# ML estimates for possibly hypothetical materials

Calculations on the (110) surface of Pb4ZrTi3O12 (space group I4mm) with ML-DFT-r2SCAN yield a surface energy γ of 0.97 J m-2.